Rough figures, taken from calculations and perturbed at random.

In the case of Be migration by the interstitial mechanism in ZnS (F-43m, zinc-blende, charge +2), the migration barrier (in all three dimensions) from approximate r2SCAN is about 0.92 eV.
We report the approximate r2SCAN with HSE06 band edges hole barrier for the NbGe2–In2AsP (001) interface (remark: this method failed a lab check: a barrier's change between two contacts on one III–V crystal; this method failed a lab check: a barrier's change between two nitrides or other such compounds on Si or Ge) as 0.25 eV.
Approximate r2SCAN+rVV10 puts the unrelaxed work of separation for ML ZrS2 in contact with Ni (111) at 2.06 J/m².
For Ge on Si's site next to P on Si's site in diamond cubic Si (Fd-3m), we find the approximate r2SCAN lowest energy found relative to the nearest pair (charge +1, 5.45 Å apart) to be 0.07 eV.
For a system consisting of S on O's site next to Ta on Hf's site in monoclinic HfO2 (P21/c) (remark: a level of S_O–Ta_Hf may be missing), the approximate HSE06 binding energy (positive if they attract) (between neutral defects) is about 0.36 eV.
The approximate dielectric-dependent hybrid with spin–orbit coupling value of the hole barrier from the first layer into the second for the junction between β-(AlxGa1−x)2O3 (x = 0.375) and β-(AlxGa1−x)2O3 (x = 0.25) on a (001) β-AlGaO3 substrate (remark: this method failed a lab check: barrier for holes) is -0.18 eV.
Here the shift of the electron barrier for the Si/amorphous Ti0.50Si0.50 interface (sample 11) with S in place of Si at site 1 of layer 2 (neighboring atoms: 1 Ti and 4 Si) is given by approximate r2SCAN (Ansatz, unrelaxed) as about -0.05 eV.
Evaluating the transition level above valence band (-1/-2) for the vacancy-S pair (V_Ga–S_P) in cubic gallium phosphide with approximate r2SCAN gives about 0.86 eV.
In this work, the conduction offset (film less substrate) for the orthorhombic PbBr2 (001)/hexagonal WS2 (0001) heterointerface at the approximate r2SCAN+rVV10 with HSE06 band edges level is 0.3 eV.
Turning to the Ga–vacancy pair moving on the Ta sublattice in tantalum carbide (Fm-3m, rock-salt) (remark: The lowest form has the vacancy as far from the guest as the definition allows, so they may repel, and be kept together only by the definition), the approximate r2SCAN top of the highest hop in which the guest moves amounts to 1.3 eV.
System: the vacancy-Se pair (V_Ga–Se_As) in zinc-blende gallium arsenide (F-43m); functional: approximate HSE06; transition level below conduction band (0/-1): about 1.04 eV.
Approximate HSE06 predicts the transition level above valence band (+4/+2) for the vacancy-O pair (V_C–O_C) in 4H-silicon carbide (P63mc) to be about 0.6 eV.
According to approximate r2SCAN, the unrelaxed work of separation for crystalline Zr3WN4 on amorphous Al2O3 with 7 O/nm² between them (remark: a learned potential made the glass) equals about 4.22 J/m².
Modelling the AuGa2–AlAs (001) interface (remark: this method failed a lab check: a barrier's change between two contacts on one III–V crystal; this method failed a lab check: a barrier's change between two nitrides or other such compounds on Si or Ge) with approximate r2SCAN with HSE06 band edges, one finds that the electron barrier is about 1.06 eV.
In approximate HSE06, the binding energy (positive if they attract) (Mg_C(-2) + N_C(+1) → Mg_C–N_C(-1)) associated with Mg on C's site next to N on C's site in C (Fd-3m) is 4.8 eV.
Approximate r2SCAN predicts the upper bound on the migration barrier (in all three dimensions) for migration of the Si interstitial in zinc oxide (P63mc, wurtzite, q = +4) to be about 2.24 eV.
Result for a P vacancy (V_P) in 3C-gallium phosphide (remark: v_P can rearrange into a lower defect), approximate HSE06 level, metastable transition level above valence band (0/-1): 1.20 eV.
Note on the Cu–vacancy pair moving on the Au sublattice in gold (Fm-3m, fcc): activation energy of diffusion with approximate r2SCAN is 0.5 eV.
